# Output of a DFT surrogate for real and hypothetical materials (not simulated directly)

Compound, Theory, Remark, Energy of formation [eV/atom]
glassy ZrO2-Ga2O3-B2O3 (molar ratio 70.1:25.3:4.5), ML-r²SCAN+rVV10, a learned potential made the glass, -3.00
glassy H50Mo50 (2.836 g/cc), ML-r²SCAN+rVV10, a learned potential made the glass, 0.31